Surrogate-model predictions

formula; symmetry; system; theory; remark; result
diamond-cubic Ge; -; pair made of a substitutional vanadium impurity and an interstitial Li atom; surrogate HSE06; -; binding energy (positive if they attract) (vanadium_Ge(+1) + Li_i(+1) → vanadium_Ge–Li_i(+2)) -0.08 eV
B4 ZnO; -; Cl_O-Ti_Zn associate; surrogate HSE06; shallow levels aren't counted; transition level above valence band (+3/+2) 1.78 eV
diamond cubic Si; Fd-3m; Au on Si's site next to interstitial Ni; ML-estimated HSE06; -; binding energy (positive if they attract) (Au_Si(0) + Ni_i(0) → Au_Si–Ni_i(0)) 0.64 eV
2H-WS2; P63/mmc; C on S's site next to interstitial Cr; ML-predicted HSE06; shallow levels aren't counted; transition level above valence band (+1/0) 0.33 eV